## HfS3C(111) [Pm-3m]
ML-r²SCAN results
vacuum work function: 5.24 eV